## α-praseodymium metaborate
ML-PBEsol+U results
high-frequency dielectric constant: 3.29

## Cd2Fr2S3 [P1, triclinic]
ML-r2SCAN results
high-frequency dielectric constant: 4.37

## Cr3Al3ScSmO12 [P-1, triclinic]
ML-HSE06 results
high-frequency dielectric constant: 4.21

## AsI3 (arsenic triiodide) [R-3, rhombohedral]
ML-HSE06 results
high-frequency dielectric constant: 6.43

## ZnYRbF6 [Imma, orthorhombic]
ML-PBE0 results
high-frequency dielectric constant: 1.97

## Zr7Mg2O16 [R-3, rhombohedral]
ML-r2SCAN results
high-frequency dielectric constant ε∞ (r2SCAN): 4.54

## NpCsBS4 [P21/m, monoclinic]
ML-r2SCAN results
high-frequency dielectric constant: 5.91

## Si6Be7As7H36 [C2]
ML-r2SCAN results
high-frequency dielectric constant ε∞ (r2SCAN): 3.05

## Zn3Mg7Li2O11 [P4/mmm, tetragonal]
ML-r2SCAN results
high-frequency dielectric constant: 3.48

## ScAgCl4 [Pbcn, orthorhombic]
ML-HSE06 results
high-frequency dielectric constant: 3.42

## ZrCaRbF7 [P-1, triclinic]
ML-HSE06 results
high-frequency dielectric constant: 2.09

## K3Nb3O12Al2 [P31m, trigonal]
ML-HSE06 results
high-frequency dielectric constant: 3.63

## Sc2KRbS4 [R-3c, rhombohedral]
ML-r2SCANh results
high-frequency dielectric constant: 4.93

## WRaO4 [P3121, trigonal]
ML-r2SCAN results
high-frequency dielectric constant ε∞ (r2SCAN): 3.02

## AlGaBN3 [P21, monoclinic]
ML-r2SCANh results
high-frequency dielectric constant: 4.40

## Ga3AsSe3 [Cm, monoclinic]
ML-r2SCAN and r2SCAN+rVV10 results
high-frequency dielectric constant: 8.0

## CdCrCsS3 [Cmcm, orthorhombic]
ML-HSE06 results
high-frequency dielectric constant: 5.30

## Hg3W4S8 [R3m]
ML-HSE06 results
high-frequency dielectric constant: 10.6

## Zr5Ca2O12 [P-1, triclinic]
ML-r2SCAN results
high-frequency dielectric constant: 4.21

## Ca2Ge7O16 [R-3, rhombohedral]
ML-PBE0 results
high-frequency dielectric constant: 3.33

## Ti4Fe3ZnO12 [C2/c, monoclinic]
ML-HSE06 results
high-frequency dielectric constant: 5.17

## C10H12La2O14 [P-1]
ML-r2SCAN and r2SCAN+rVV10 results
high-frequency dielectric constant: 2.71

## MnHgSe2 [P3m1, trigonal]
ML-r2SCAN and PBEsol+U results
high-frequency dielectric constant: 9.8

## HfK2O3 [Cmcm, orthorhombic]
ML-r2SCAN results
high-frequency dielectric constant: 2.98